Crystal, Symmetry, Case, Functional, Valence band maximum below the vacuum level [eV]
YMgScO4, Pnma, (11-2) surface, ML-r2SCAN+rVV10, 5.9